Formula	Space group	Functional	Vibrational Helmholtz free energy at 200 K [meV per atom]
Sc7WNO16	Cm, No. 8	ML-DFT-r2SCAN	68.9
Sr3MnIn3Sb3H2Se5	P4mm, No. 99	ML-r²SCAN+rVV10	5.9
Na8Cd3Co2P4	Cm, No. 8	ML-DFT-r2SCAN	2.2
bismuth sulfochloride	Pnma, No. 62	ML-r²SCAN+rVV10	-2.6